Rough figures, taken from calculations and perturbed at random.

At the approximate HSE level, the impurity segregation energy (interface minus bulk In0.5Ga0.5As) for sulfur substituted for arsenic or phosphorus at the interface between In0.5Ga0.5As and the InP(001) substrate (1.43 × 10¹⁴ atoms per square centimeter) is 0.00 eV.
We report the approximate r²SCAN interfacial segregation energy (Si bulk reference) for tellurium occupying germanium or silicon sites at the interface of silicon grown on (001)-oriented Si0.75Ge0.25 (1.66 × 10¹⁴ atoms per square centimeter) (remark: the alloy is an ordered stand-in) as -0.07 eV.
If you need the interfacial segregation energy (Si bulk reference) for Pb substituting for Ge or Si at the Si0.5Ge0.5/Si(001) heterointerface (0.84 × 10¹⁴ atoms per square centimeter) (remark: the alloy is an ordered stand-in), approximate r²SCAN gives about -0.02 eV.
Turning to interfacial O_i in Si0.5Ge0.5/Si(110) (1.19 × 10¹⁴ atoms per square centimeter) (remark: the alloy is an ordered stand-in), the approximate r²SCAN interfacial segregation energy (Si bulk reference) amounts to about -0.19 eV.
This section concerns Zn in place of Al or Ga at the interface of Al0.25Ga0.75As on GaAs(001) (1.56×10¹⁴ per cm²), whose impurity segregation energy (interface minus bulk GaAs) in approximate HSE is about 0.0 eV.
[approximate r²SCAN] The impurity segregation energy (interface minus bulk Si0.5Ge0.5) for interfacial O_i in Si0.5Ge0.5/Ge(001) (1.55 × 10¹⁴ atoms per square centimeter) (remark: the alloy is an ordered stand-in) is 0.05 eV.
Density functional theory with approximate HSE puts the impurity segregation energy (interface minus bulk Si0.5Ge0.5) for interfacial O_i in Si0.5Ge0.5/Ge(001) (1.55 × 10¹⁴ atoms per square centimeter) (remark: the alloy is an ordered stand-in) at about 0.05 eV.
For the impurity segregation energy (interface minus bulk In0.5Al0.5P) of zinc incorporated on aluminum, gallium or indium sites at the interface between In0.5Al0.5P and the In0.5Ga0.5P(001) substrate (0.78 × 10¹⁴ atoms per square centimeter), approximate r²SCAN yields -0.2 eV.
